Predictions of a model fitted to DFT for possibly hypothetical materials

When the (001) surface of NiGa2Se4 (I-4) (from the bulk band edges) is calculated with ML-HSE06, the ionization potential is 6.20 eV.
We ran ML-HSE06 on the ordered Sn0.5Ge1.5O3 (11-23) surface (R3) (from the bulk band edges) and found that its ionization potential is 6.13 eV.
When the HfTi7V16O56 (0001) surface (R-3) (from the bulk band edges) is calculated with ML-HSE06, the ionization potential is 9.65 eV.
When the Sr4Zr3O10 (001) surface (I4/mmm) (from the bulk band edges) is calculated with ML-HSE06, the ionization potential is 5.30 eV.
We ran ML-HSE06 on the (113) surface of K3Ra2UO6 (C2/m) (from the bulk band edges) and found that its ionization potential is 3.09 eV.
When the bismuth indate (11-1) surface (P21/c) (from the bulk band edges) is calculated with ML-HSE06, the ionization potential is 6.36 eV.
We ran ML-HSE06 on the PdIrF6 (111) surface (Fm-3m) (from the bulk band edges) and found that its ionization potential is 8.34 eV.
We ran ML-r²SCAN+rVV10 on the rubidium tetraiodozincate (010) surface (P21/m) (from the bulk band edges) and found that its ionization potential is 6.23 eV.
We ran ML-r²SCAN on the CaY2S4 (100) surface (Pnma) (from the bulk band edges) and found that its ionization potential is 5.28 eV.
We ran ML-r²SCAN on the (11-2) surface plane of rossite (CaV2O6·4H2O) (from the bulk band edges) and found that its ionization potential is 7.56 eV.
When the Sc2MnSe4 (31-2) surface (C2/m) (from the bulk band edges) is calculated with ML-r²SCAN+rVV10, the ionization potential is 5.27 eV.
When the CoOCl (101) surface (Pmmn) (from the bulk band edges) is calculated with ML-r²SCAN+U, the ionization potential is 7.63 eV.
When the Rb2NiB2 (21-30) surface (P-3m1) (from the bulk band edges) is calculated with ML-r²SCAN, the ionization potential is 2.20 eV.
We ran ML-r²SCAN on the stillwellite-type BaBAsO5 (10-10) surface (from the bulk band edges) and found that its ionization potential is 7.34 eV.
We ran ML-r²SCAN on the (20-1) surface of Sc4N2Te2S (C2/m) (from the bulk band edges) and found that its ionization potential is 4.85 eV.
When the sodium orthothioborate (201) surface (C2/c) (from the bulk band edges) is calculated with ML-r²SCAN, the ionization potential is 4.75 eV.
When the Lu3ScN4 (0001) surface (R-3m) (from the bulk band edges) is calculated with ML-r²SCAN, the ionization potential is 2.96 eV.
We ran ML-HSE06 on the (021) surface of CaPdPt2O6 (Cmmm) (from the bulk band edges) and found that its ionization potential is 6.01 eV.
When the Na2SiHfO5 (100) surface (P4/nmm) (from the bulk band edges) is calculated with ML-HSE06, the ionization potential is 6.28 eV.
We ran ML-HSE06 on the Si2GeB5 (11-2) surface (C2) (from the bulk band edges) and found that its ionization potential is 5.53 eV.
We ran ML-r²SCAN on the (110) surface of Zn2OS (I-42d) (from the bulk band edges) and found that its ionization potential is 6.22 eV.
When the Y2V2O7 (010) surface (P-1) (from the bulk band edges) is calculated with ML-HSE06, the ionization potential is 4.78 eV.
We ran ML-r²SCAN on the Hg2TiO4 (010) surface (Pnma) (from the bulk band edges) and found that its ionization potential is 6.86 eV.
We ran ML-r²SCAN+rVV10 on the (103) surface of RbAuI3 (I4/mmm) (from the bulk band edges) and found that its ionization potential is 5.84 eV.
We ran ML-r²SCAN on the iron orthotantalate (110) surface (I41md) (from the bulk band edges) and found that its ionization potential is 7.74 eV.
We ran ML-HSE06 on the (211) surface of In4Se2S (Pnnm) (from the bulk band edges) and found that its ionization potential is 5.03 eV.
When the Li2WO4·H2O (11-1) surface (P21) (from the bulk band edges) is calculated with ML-HSE06, the ionization potential is 8.41 eV.
We ran ML-HSE06 on the (10-11) surface of SrCa2Sb2 (P-3m1) (from the bulk band edges) and found that its ionization potential is 3.69 eV.
When the C4H3N3O4 (100) surface (P21/c) (from the bulk band edges) is calculated with ML-HSE06, the ionization potential is 7.53 eV.
We ran ML-r²SCAN on the copper(I) hexafluoroarsenate (20-21) surface (P-31c) (from the bulk band edges) and found that its ionization potential is 6.16 eV.
We ran ML-HSE06 on the Cs2SrCaCl6 (110) surface (Fm-3m) (from the bulk band edges) and found that its ionization potential is 8.18 eV.
We ran ML-HSE06 on the (100) surface of Y2AsO4(NbO4) (I-4m2) (from the bulk band edges) and found that its ionization potential is 8.79 eV.